Approximate values from a learned model for real and hypothetical materials:

[ML-r2SCAN] Zn2Fe3Sb [R-3m, rhombohedral]: ρ × λ (best axis) = 16.7 ×10⁻¹⁶ Ω m²
[ML-r2SCAN] Lu3Hf21Ti2Pd2 [Pmma, orthorhombic]: ρ × λ (best axis) = 17.9 ×10⁻¹⁶ Ω m²
[ML-r2SCAN] Gd5In3 [P6_3/mcm, hexagonal]: ρ × λ (best axis) = 25.3 ×10⁻¹⁶ Ω m²
[ML-r2SCAN] Zr2Co3Ge4 [Cmce]: ρ × λ (best axis) = 17.7 ×10⁻¹⁶ Ω m²
[ML-r2SCAN] SrHfSn2 [R-3m, rhombohedral]: ρ × λ (best axis) = 20.8 ×10⁻¹⁶ Ω m²
[ML-r2SCAN+rVV10] Y3As2Sb [P-3m1]: ρ × λ (best axis) = 62.2 ×10⁻¹⁶ Ω m²
[ML-r2SCAN] Mo5Pd [C2/m, monoclinic]: ρ × λ (best axis) = 8.5 ×10⁻¹⁶ Ω m²
[ML-r2SCAN] Mn2FeAl [Pmmm, orthorhombic]: ρ × λ (best axis) = 13.3 ×10⁻¹⁶ Ω m²
[ML-r2SCAN] InAg2 [Imma, orthorhombic]: ρ × λ (best axis) = 10.9 ×10⁻¹⁶ Ω m²
[ML-r2SCAN] Hf2Ti3Rh [R-3m, rhombohedral]: ρ × λ (best axis) = 12.1 ×10⁻¹⁶ Ω m²
[ML-r2SCAN] CePd2W [P1, triclinic]: ρ × λ (best axis) = 20.0 ×10⁻¹⁶ Ω m²
[ML-r2SCAN] YbGd3TlCu6O [P4/nmm]: ρ × λ (best axis) = 16.0 ×10⁻¹⁶ Ω m²
[ML-r2SCAN] Al15Ga3FeSb4Pd5 [P-31c]: ρ × λ (best axis) = 21.8 ×10⁻¹⁶ Ω m²
[ML-r2SCAN] MgIr2GaSn [P4/nmm, tetragonal]: ρ × λ (best axis) = 14.5 ×10⁻¹⁶ Ω m²
[ML-r2SCAN] Cu5As4 [I4/m]: ρ × λ (best axis) = 9.7 ×10⁻¹⁶ Ω m²
[ML-r2SCAN] ZrGaNi [Pnma, orthorhombic]: ρ × λ (best axis) = 11.0 ×10⁻¹⁶ Ω m²